ML-r²SCAN gives BaLaCuThS5 in P63mc an ε_elec from r2SCAN of 6.27. ML-HSE06 predicts that HfZrSiGeO8 in P-1 has a high-frequency relative permittivity of 3.90.